Neural-network predictions (not calculations)

ML-r²SCAN predicts that K4Li3Tl2In3F18 [R-3m, No. 166] has a r2SCAN-calculated ε_inf of 2.37.
ML-HSE predicts that a substitutional Al impurity at the Ge site in Mg2Ge [Fm-3m, No. 225] (remark: further charges may be stable) has a (0/-1) CTL above the VBM of 0.08 eV.
ML-r2SCAN+rVV10 predicts that Mg3SnGeTeP4 [Cmm2, No. 35] has a bulk modulus of 59 GPa.
ML-r²SCAN predicts that RbLiSeS [Pm-3n, No. 223] has an enthalpy of formation of -1.08 eV atom⁻¹.